Machine-learning estimates, not calculations

| compound | symmetry | system | functional | remark | result |
|---|---|---|---|---|---|
| ferroelectric orthorhombic HfO2 | - | nearest-neighbour pair of interstitial C and Fe on the Hf sublattice | ML-estimated HSE06 | shallow levels aren't counted | transition level above valence band (+2/-1) 3.66 eV |
| ZrO2 | - | Se in interstitial configuration with charge +6, monoclinic | ML-predicted r2SCAN | - | migration enthalpy 2.66 eV |
| AlN | - | Ga_N + V_N complex [+3], wurtzite | ML-estimated HSE06 | - | migration barrier 3.72 eV |
| anatase TiO2 | - | Mo_i [+3] | ML-r2SCAN | - | migration barrier 1.57 eV |
| diamond | - | O on C's site next to Te on C's site | estimated HSE06 | shallow levels aren't counted | +1/0 level, VBM-referenced 2.62 eV |
| cuprite Cu2O | - | nearest-neighbour pair of a single Be interstitial and substitutional Li on the Cu site | surrogate HSE06 | shallow levels aren't counted | transition level for +1/0 relative to the VBM 1.5 eV |
| bixbyite In2O3 | Ia-3 | complex of Be at an In site and an O vacancy | estimated HSE06 | - | defect-pair binding energy for Be_In(-1) + v_O(+2) → Be_In–v_O(+1) 1.74 eV |
| 4H-SiC | - | Cl interstitial beside a vacant C site | ML-HSE06 | shallow levels aren't counted | 0/-1 ionization level above the VBM 2.62 eV |
| alpha-quartz SiO2 | P3221 | Nb_Si substitution next to a Be interstitial | ML-predicted HSE06 | shallow levels aren't counted | +1/-1 ionization level above the VBM 6.37 eV |
| zinc-blende GaAs | - | interstitial Mn next to interstitial O | ML-estimated HSE06 | - | defect-pair binding energy for Mn_i(+2) + O_i(0) → Mn_i–O_i(+2) 0.36 eV |
| wurtzite GaN | - | As_N-K_i pair | surrogate HSE06 | - | binding energy (positive if they attract) (As_N(0) + K_i(+1) → As_N–K_i(+1)) 0.19 eV |
| orthorhombic Si2N2O | - | C atom occupying a N site next to substitutional Sb on the Si sublattice | ML-estimated HSE06 | shallow levels aren't counted | transition level above valence band (+1/0) 1.25 eV |
| diamond-cubic Ge | Fd-3m | Sn on Ge's site next to interstitial C | surrogate HSE06 | - | binding energy (positive if they attract) (Fermi level at the conduction band's bottom) 0.16 eV |
| β-Si3N4 | - | interstitially diffusing Fe, q = +2 | ML-predicted HSE06 | - | migration barrier 0.4 eV |
| sapphire (Al2O3) | - | W_Al substitutional defect and a single O vacancy on neighbouring sites | ML-predicted HSE06 | shallow levels aren't counted | transition level above valence band (-2/-3) 7.45 eV |
| rutile GeO2 | P42/mnm | Li_Ge-Sn_Ge complex | estimated HSE06 | - | binding energy associated with Li_Ge(-1) + Sn_Ge(0) → Li_Ge–Sn_Ge(-1) 0.22 eV |